| Formula | Space group | System | Functional | Surface energy [J/m²] |
|---|---|---|---|---|
| Chevrel-phase Mo3S4 | - | (11-20) surface | ML-DFT (r2SCAN) | 0.52 |
| CdGeSe3 | C222 | (101) surface | ML-r2SCAN+rVV10 | 0.46 |
| cubic B6 Ni4 O13 | I-43m | (110) surface | ML-r2SCAN+U | 1.27 |
| monoclinic Al1 Pd5 Zr1 | C2/m | (711) surface | ML-DFT (r2SCAN) | 1.70 |
| tetragonal Al1 Ga4 Pt3 | P-4n2 | (102) surface | ML-DFT (r2SCAN) | 1.23 |
| rhombohedral Fe4 Ga2 Ni1 | R-3m | (10-17) surface | ML-DFT (r2SCAN) | 1.87 |
| hexagonal B6 S12 Te1 | P6 | (11-20) surface | ML-DFT (r2SCAN) | 0.22 |
| monoclinic B3 O7 V1 | C2 | (010) surface | ML-DFT (r2SCAN) | 0.42 |